Predictions of a model fitted to DFT for materials that may not exist (not calculations)

## β-(AlxGa1−x)2O3 (x = 0.125)–β-Ga2O3 heterointerface, strained to β-AlIn0.25Ga0.75O3 (−201)
an ML model of a dielectric-dependent hybrid with spin–orbit coupling results
remark: this method failed a lab check
electron barrier from the first layer into the second: -0.16 eV

## La(111) on LaOCl(001) (matlockite structure)
ML-r2SCAN+rVV10 with HSE06 band edges results
electron barrier: 0.79 eV